Properties predicted by machine learning for real and hypothetical materials (not simulated directly).

- Ti4VC4 [C2/m], (20-1) surface: an ML model of the study of adsorption in HSE06+D4 (starting from r2SCAN's structures) E_ads(H) from HSE06+D4 -1.1 eV